crystal	theory	remark	interfacial work of separation [J m⁻²]
hexagonal CuAlO$_2$(10$\bar{1}$0) covered by bcc Na(100), fit 2	ML-r2SCAN+rVV10	this method failed a lab check	0.56
P42/mnm Bi2MgO6(110) on P-421m BaTe3(100)	ML-r2SCAN+rVV10	this method failed a lab check	1.75
cubic BaS(100) covered by tetragonal Sr$_4$P$_2$O(001)	ML-r2SCAN+rVV10	this method failed a lab check	0.61
Pm-3m Ti3AlC(110) on Pbcn CaB2O4(001)	ML-r2SCAN+rVV10	this method failed a lab check	1.24